TcB3O8 (No. 4) | ML-DFT-r2SCAN | isotopically pure average lattice thermal conductivity at room temperature (r2SCAN, BTE): 1.9 W/(m K)
Nd2Zr3O8Br2 (Pbcn) | ML-DFT-r2SCAN | optical permittivity ε$_{opt}$: 4.2
Fe5Co (P2/m), (10-1) surface | ML-RPBE | OH adsorption energy (RPBE): -0.6 eV
monoclinic La$_{2}$Gd$_{4}$O$_{9}$ (C2/m) | ML-DFT-r2SCAN | effective hole mass: 6 m_0
orthorhombic Ba$_{3}$Y$_{3}$Mn$_{12}$Al$_{24}$Ag$_{8}$ (Immm) | ML-DFT-r2SCAN | average linear thermal expansion coefficient at room temperature: 14 ppm/°C
RuO$_{2}$(100) on a BaTe$_{3}$(001) substrate | ML-r2SCAN+rVV10 (remark: this method failed a lab check) | work of separation: 1.0 J/m2
triclinic BaSnP$_{2}$O$_{7}$ (P$\bar{1}$), calculated at 300 K | ML-DFT-r2SCAN | lattice thermal conductivity without isotope scattering: 1.1 W/(m K)
Ca on β-Ga2O3(001) | ML-DFT-r2SCAN | interface energy: -5.7 J/m2
hexagonal Al$_{3}$CrCo$_{2}$B$_{6}$ (P$\bar{6}$m2) | ML-DFT-r2SCAN | K$_{0}$: 203 GPa
monoclinic CaSc$_{5}$Se$_{6}$ (C2/m) | ML-DFT-r2SCAN | elastic shear modulus: 44 GPa
I-42d SiO2(100) on Fm-3m Na2O(110), fit 2 | ML-r2SCAN+rVV10 (remark: this method failed a lab check) | work of separation: 2.4 J/m2
orthorhombic Na$_{2}$NbAlSb$_{6}$W$_{3}$O$_{23}$ (211) surface (Ima2), from the bulk band edges | ML-DFT-r2SCAN | ionisation energy: 6.8 eV
β-AlGa$_{0.75}$In$_{0.25}$O$_{3}$–β-Al$_{1.5}$In$_{0.25}$Ga$_{0.25}$O$_{3}$ heterointerface, coherently strained to (001)-oriented β-Al$_{0.75}$In$_{0.25}$GaO$_{3}$ | an ML model of a dielectric-dependent hybrid with spin–orbit coupling (remark: this method failed a lab check) | valence band discontinuity ΔE$_{v}$ (positive if higher in the first layer): 0.2 eV
OsSi(100) on rhombohedral MoS$_{2}$(0001) | ML-r2SCAN+rVV10 with HSE06 band edges | valence band discontinuity ΔE$_{v}$ (positive if higher in the film): 0.6 eV
ZnTe$_{0.5625}$S$_{0.4375}$–Ga$_{0.125}$In$_{0.875}$As heterointerface, coherently strained to (001)-oriented InP | ML-HSE06 with spin–orbit coupling (remark: this method failed a lab check) | valence band discontinuity ΔE$_{v}$ (positive if higher in the first layer): -0.4 eV
zirconium tantalum aluminum oxide glass (Zr$_{0.75}$Ta$_{0.14}$Al$_{0.11}$O$_{2.015}$) | ML-r2SCAN with HSE06's shift (remark: a learned potential made the glass; this method failed a lab check) | predicted optical band gap (Tauc): 5.0 eV